Calculated results with some random noise added

Within approximate HSE06, interstitial H adjacent to a W-site vacancy (H_{i}–V_{W}) in 2H-S2W is found to have a transition level above valence band (-1/-2) of 1.09 eV.